These calculated values have been blurred a little, so none is exact

{"formula": "4H-SiC", "sg": "P63mc", "case": "F on C's site next to Si on C's site", "xc": "approximate HSE06", "binding energy (positive if they attract) (between neutral defects) [eV]": 1.1}